Estimated by a model fitted to DFT

surrogate r2SCAN+rVV10 gives orthorhombic SrGa2Te4(010) on an orthorhombic RuSb2(010) substrate an ideal work of separation (W_sep) of 0.43 J/m2.

surrogate r2SCAN+rVV10 predicts that SnSe(100) (Pnma) on a hexagonal BeO(0001)B substrate has an ideal work of separation (W_sep) of 0.7 J/m2.

surrogate r2SCAN+rVV10 predicts that F-43m BN(100) on Fm-3m MgS(100) has an ideal work of separation (W_sep) of 2.12 J/m2.

surrogate r2SCAN+rVV10 gives trigonal Ni2In3(10-10) on a trigonal Er2O2Se(0001) substrate (remark: this method failed a lab check: work of separation) an ideal work of separation (W_sep) of 0.96 J/m2.

surrogate r2SCAN+rVV10 predicts that hexagonal MnAs(10-10) on a 413 MAX phase AlTi4N3(0001) substrate has an ideal work of separation (W_sep) of 3.12 J/m2.

surrogate r2SCAN+rVV10 gives orthorhombic RuP2(010) on a hexagonal perovskite Ba5Ta4O15(0001) substrate an ideal work of separation (W_sep) of 0.39 J/m2.

surrogate r2SCAN+rVV10 gives I4/mcm Ta2Si(211) on P63/mmc Ta2AlC(0001) an ideal work of separation (W_sep) of 5.24 J/m2.

surrogate r2SCAN+rVV10 predicts that cubic LaN(100) on a tetragonal Ba3SiO5(001) substrate has an ideal work of separation (W_sep) of 0.72 J/m2.

surrogate r2SCAN+rVV10 gives α-Pt2Si(101) on an orthorhombic Nb2C(100) substrate an ideal work of separation (W_sep) of 3.6 J/m2.

surrogate r2SCAN+rVV10 gives Fm-3m Ag(110) on Immm K2PtS2(001) (remark: this method failed a lab check: work of separation) an ideal work of separation (W_sep) of 0.35 J/m2.

surrogate r2SCAN+rVV10 predicts that Al2SiO5(001) with a Co(0001) overlayer (remark: this method failed a lab check: a work of adhesion's change between two substrates) has a separation work of 1 J/m2.

surrogate r2SCAN+rVV10 predicts that L12 NbIr3(111) on a monoclinic Pt6Si5(001) substrate has an ideal work of separation (W_sep) of 4.35 J/m2.

surrogate r2SCAN+rVV10 gives Fm-3m ZrN(100) on Pm-3m HoTl(100) an ideal work of separation (W_sep) of 2.24 J/m2.

surrogate r2SCAN+rVV10 predicts that tetragonal Cr5B3(001) on a cubic ThN(100) substrate has an ideal work of separation (W_sep) of 4.05 J/m2.

surrogate r2SCAN+rVV10 predicts that P63/mmc Ru2B3(10-10) on P63/mmc Cd(10-11) has an ideal work of separation (W_sep) of 2.37 J/m2.

surrogate r2SCAN+rVV10 predicts that tetragonal Bi2O2Se(103) on a cubic Si(110) substrate has an ideal work of separation (W_sep) of 1.72 J/m2.

surrogate r2SCAN+rVV10 gives P63/mmc Pr(0001) on P63/mmc MoS2(0001) (remark: this method failed a lab check: work of separation) an ideal work of separation (W_sep) of 1.43 J/m2.

surrogate r2SCAN+rVV10 predicts that triclinic Te3SeO8(001) on a monoclinic MgV2O6(001) substrate has an ideal work of separation (W_sep) of 0.58 J/m2.

surrogate r2SCAN+rVV10 gives L12 ScRh3(110) on a tetragonal SnF4(001) substrate (remark: this method failed a lab check: work of separation) an ideal work of separation (W_sep) of 2.13 J/m2.

surrogate r2SCAN+rVV10 predicts that hexagonal WC(10-10) on a cubic HfPdSn(110) substrate (remark: this method failed a lab check: work of separation) has an ideal work of separation (W_sep) of 3.47 J/m2.

surrogate r2SCAN+rVV10 gives TiN(110) with a Pt(111) overlayer (remark: this method has passed no lab check, and failed one on pairs that react) a separation work of 4.02 J/m2.

surrogate r2SCAN+rVV10 predicts that tetragonal Zr2Ni(110) on a rhombohedral ZnTiO3(0001) substrate (remark: this method failed a lab check: work of separation) has an ideal work of separation (W_sep) of 3.9 J/m2.

surrogate r2SCAN+rVV10 predicts that Pmmn RuB2(100) on Pnma NiSi(111) has an ideal work of separation (W_sep) of 3.45 J/m2.

surrogate r2SCAN+rVV10 gives hexagonal La(0001) on a trigonal Co2AlSi2(01-11) substrate an ideal work of separation (W_sep) of 2.74 J/m2.